Rough figures, taken from calculations and perturbed at random

Sr in place of one Hf atom in polar orthorhombic HfO2 was studied in approximate HSE06 (remark: the host may rearrange around Sr_Hf(+1)), where its thermodynamic +1/0 level above the valence band equals 1.16 eV.

The Cd_Ga substitutional defect directly beside Mg on the Ga sublattice in zinc-blende GaP was studied in approximate HSE06, where its thermodynamic 0/-1 level above the valence band equals -0.13 eV.

Within approximate HSE06, the C_N-Ca_Ga pair in α-GaN is found to have a transition level above valence band (-1/-2) of 3.02 eV.

Germanium in place of one carbon atom paired with magnesium in place of one carbon atom in diamond was studied in approximate HSE06, where its ε(-1/-2) − E_V equals 4.66 eV.